Q: What does ML-r2SCAN give for neutral V(O) in åkermanite-type Sr2CuSi2O7 (in the oxygen-rich limit)?
A: The energy of formation is 4.4 eV.

Task: estimate the ML-r2SCAN result for neutral V(Li) in Li2HgSiSe4 [I-42m] (in the lithium-rich limit).
Answer: energy of formation 3.1 eV

Q: What does ML-r²SCAN+rVV10 give for a neutral In vacancy in BaInBi [P3m1] (In-rich)?
A: The energy of formation is 0.7 eV.

Q: What does ML-r2SCAN give for neutral V(Cu) in TlCuHfS3 [Cmcm] (in the copper-rich limit)?
A: The energy of formation is 0.8 eV.

Q: What does ML-r2SCAN give for neutral V(Rh) in Ac5Rh2O12 [C2/m] (in the rhodium-rich limit)?
A: The energy of formation is 4.5 eV.

Q: What does ML-r2SCAN give for a neutral U vacancy in UCo2B6 [Immm] (U-rich)?
A: The energy of formation is 3.3 eV.

Task: estimate the ML-r2SCAN result for a neutral Pd vacancy in Nd4PdO7 [P-1] (Pd-rich).
Answer: energy of formation 2.1 eV

Task: estimate the ML-r2SCAN result for a neutral Ag vacancy in AgHgBS3 [Cm] (Ag-rich).
Answer: energy of formation 0.7 eV

Task: estimate the ML-r2SCAN result for neutral V(Sc) in ScWGe2 [Pnma] (in the scandium-rich limit).
Answer: energy of formation 2.7 eV

Q: What does ML-r2SCAN give for neutral V(O) in Ba3NiSb2O9 [P21] (in the oxygen-rich limit)?
A: The energy of formation is 3.1 eV.

Task: estimate the ML-r²SCAN+rVV10 result for a neutral S vacancy in Sc2Tl2TeSe2S4 [P1] (S-rich).
Answer: energy of formation 1.4 eV

Q: What does ML-r2SCAN give for neutral V(Se) in NaTlGa6Se12 [P4/m] (in the selenium-rich limit)?
A: The energy of formation is 1.2 eV.

Task: estimate the ML-r²SCAN+rVV10 result for a neutral Te vacancy in Mg3ZnTe4 [P-43m] (Te-rich).
Answer: energy of formation 3.8 eV

Q: What does ML-HSE06 give for a neutral S vacancy in S2O [C2] (S-rich)?
A: The energy of formation is 0.5 eV.

Task: estimate the ML-r2SCAN result for neutral V(Se) in K3BiSe3 [R3m] (in the selenium-rich limit).
Answer: energy of formation 2.4 eV

Task: estimate the ML-r2SCAN result for a neutral F vacancy in Ba6O5F [C2/m] (F-rich).
Answer: energy of formation 6.2 eV